amorphous SiO2/HfO2 with an oxide layer of 75% V and 25% Lu by ML-DFT-r2SCAN (remark: a learned potential made the glass; this method failed a lab check; the HfO2 is largely crystalline) => V_th shift -0.147 V